Within ML-r²SCAN, the (310) cubic NaCa3GeSe3 surface in I-43m (from the bulk band edges) is found to have an IP of 4.08 eV.
the (001) orthorhombic Li3BeAlSi2O8 surface in P21212 (from the bulk band edges) was studied in ML-r²SCAN, where its IP equals 7.26 eV.
the (010) orthorhombic Bi3AlSe6 surface in Cmc21 (from the bulk band edges) was studied in ML-HSE06, where its IP equals 6.13 eV.
Within ML-r²SCAN, the (110) monoclinic Rb6Ag4B6S23 surface in C2/c (from the bulk band edges) is found to have an IP of 4.76 eV.
Within ML-HSE06, the (100) surface of BaMgF4 in Pnma (from the bulk band edges) is found to have an IP of 8.55 eV.
Within ML-HSE06, the (10-11) surface of Rb3Bi2Br9 in P-3m1 (from the bulk band edges) is found to have an IP of 6.58 eV.
Within ML-r2SCAN+rVV10, the (1-21) triclinic C18H16F4N2 surface in P-1 (from the bulk band edges) is found to have an IP of 5.93 eV.
Within ML-r²SCAN, the (0001) surface of Be2H3I in P-3m1 (from the bulk band edges) is found to have an IP of 6.31 eV.
Within ML-r2SCAN+U, the (10-10) hexagonal SrCsO3 surface in P63mc (from the bulk band edges) is found to have an IP of 3.04 eV.
the (001) tetragonal Ba2NiGe2O7 surface in P-421m (from the bulk band edges) was studied in ML-r²SCAN, where its IP equals 2.66 eV.
the (010) orthorhombic Nb2S5 surface in Pmmn (from the bulk band edges) was studied in ML-r²SCAN, where its IP equals 5.60 eV.
Within ML-HSE06, the (10-11) surface of MnZr3S8 in R-3m (from the bulk band edges) is found to have an IP of 6.33 eV.
the (110) tetragonal B2OTe2 surface in I41md (from the bulk band edges) was studied in ML-HSE06, where its IP equals 5.24 eV.
Within ML-r²SCAN, the (001) surface of Sn3O(OH)2I2 in C2/m (from the bulk band edges) is found to have an IP of 5.58 eV.
Within ML-HSE06, the (100) surface of MoNBr2 in Ama2 (from the bulk band edges) is found to have an IP of 6.72 eV.
Within ML-HSE06, the (112) surface of SrLaScTe4 in P2/m (from the bulk band edges) is found to have an IP of 4.96 eV.
Within ML-HSE06, the (110) cubic K2TiF6 surface in Fm-3m (from the bulk band edges) is found to have an IP of 10.50 eV.
Within ML-HSE06, the (100) triclinic CsTlSiSe3 surface in P-1 (from the bulk band edges) is found to have an IP of 4.97 eV.
The (010) surface of Cs2K4Mo7SeO23 in Cmc21 (from the bulk band edges) was studied in ML-r²SCAN, where its IP equals 5.67 eV.
the (20-1) monoclinic BeCd2O3 surface in C2/m (from the bulk band edges) was studied in ML-r²SCAN, where its IP equals 5.57 eV.
The (001) surface of Mg20I7ClO48 in C2 (from the bulk band edges) was studied in ML-r²SCAN, where its IP equals 7.16 eV.
The (001) surface of SrCa2PbSe3S in P4/mmm (from the bulk band edges) was studied in ML-r²SCAN, where its IP equals 4.09 eV.
Within ML-r2SCAN+rVV10, the (001) monoclinic Sn4Se3S5 surface in Cm (from the bulk band edges) is found to have an IP of 6.46 eV.
Within ML-HSE06, the (10-14) rhombohedral SrTi(BO3)2 surface in R-3 (from the bulk band edges) is found to have an IP of 7.81 eV.
The (10-1) surface of Ba3Sn2P4 in P21 (from the bulk band edges) was studied in ML-r2SCAN+rVV10, where its IP equals 3.53 eV.
Within ML-HSE06, the (311) orthorhombic SnGe2O6 surface in Pbcn (from the bulk band edges) is found to have an IP of 9.23 eV.
the (0001) trigonal SrSnSO6 surface in P312 (from the bulk band edges) was studied in ML-r²SCAN, where its IP equals 4.39 eV.
the (010) triclinic YSc17Ir6O36 surface in P1 (from the bulk band edges) was studied in ML-HSE06, where its IP equals 4.87 eV.
Within ML-HSE06, the (110) monoclinic CaMgZnAs2 surface in C2/c (from the bulk band edges) is found to have an IP of 3.96 eV.
The (010) surface of CdSc2Te4 in Pbam (from the bulk band edges) was studied in ML-HSE06, where its IP equals 5.30 eV.
The (010) surface of Cs2Li3InO4 in Ibam (from the bulk band edges) was studied in ML-HSE06, where its IP equals 3.36 eV.
the (0001) hexagonal SrCu2O4 surface in P63/mmc (from the bulk band edges) was studied in ML-r²SCAN, where its IP equals 4.87 eV.